Estimates, from a fitted model

For comparison, InSbS4 has an ML-estimated melting point of 842 K.
KPtS2 (space group I-4m2) | ML-estimated melting point | 1000 K
> what's the room-temperature ML-estimated melting temperature of ZnH?
380 kelvin
KOCAs is associated with an ML-estimated melting point of 830 K.
In addition, the ML-estimated melting temperature T_m of Lu5Si4 is 1738 kelvin.